Estimates, from a fitted model

For each compound: ML-estimated Debye temperature [kelvin]; ML-estimated microhardness [GPa]
EuCu₃, 225 2.3
Na3Ni2SbO6, 517 3.8
Mn₂NC, 574 12
Ni₅PCo, 411 4.3
Ga₀.₉₈Bi₀.₄₀₅Sb₀.₄₀₅S₁.₂₁, 228 2.5
NbYTiIr, 237 5.5
Yb₆PrO₈, 348 7.1
Zr0.94Ti0.06CoSb, 392 7.8
Nb0.8Hf0.2B1.97, 800 24
TiPt₂Al, 237 5.1
GdTi₆Al₉Co, 485 6.3
Tb₀.₈La₀.₂RhIn₅, 246 2.2
MgZr₂, 325 1.7
Ba₂Zr₂Nb₄CoO₁₇, 442 7.1
Mg₃.₂Mn₀.₈S₇, 377 3.1
SrNaBi, 194 1.5